Estimated by a model fitted to DFT

Task: estimate the estimated r²SCAN+rVV10 result for BaAgP(101̄0) covered by MgF₂(100).
Answer: work of separation 0.31 J/m²

Task: estimate the estimated r²SCAN+rVV10 result for Ce(001) deposited on TiSi₂(001) (C54 structure) (remark: this method has passed no lab check, and failed one on pairs that react).
Answer: work of separation 2.59 J/m²

Q: What does estimated r²SCAN+rVV10 give for hexagonal Co(101̄0) covered by In(001)?
A: The work of separation is 2.33 J/m².

Q: What does estimated r²SCAN+rVV10 give for Fm-3m ScSb(100) on I41/amd Mo2N(100)?
A: The work of separation is 2.26 J/m².

Task: estimate the estimated r²SCAN+rVV10 result for Pb₃O₄(100) covered by Fe(110) (remark: this method failed a lab check: work of separation).
Answer: work of separation 2.98 J/m²

Q: What does estimated r²SCAN+rVV10 give for YGe(001) covered by Co₂Si(001)?
A: The work of separation is 2.6 J/m².

Q: What does estimated r²SCAN+rVV10 give for Nb₅Te₄(100) covered by SiTe₂(101̄0)?
A: The work of separation is 0.66 J/m².

Task: estimate the estimated r²SCAN+rVV10 result for R32 Ni3Se2(01-12) on Fd-3m MgRh2O4(110) (remark: this method failed a lab check: work of separation).
Answer: work of separation 1.94 J/m²

Task: estimate the estimated r²SCAN+rVV10 result for MoC(101̄0) covered by VTc(110).
Answer: work of separation 6.09 J/m²

Q: What does estimated r²SCAN+rVV10 give for SrSn(001) covered by Al(111)?
A: The work of separation is 1.11 J/m².

Q: What does estimated r²SCAN+rVV10 give for Fm-3m HfN(100) on P4/mbm Nb3B2(110)?
A: The work of separation is 3.49 J/m².

Task: estimate the estimated r²SCAN+rVV10 result for HfH₂(101) covered by MoGe₂(001).
Answer: work of separation 2.58 J/m²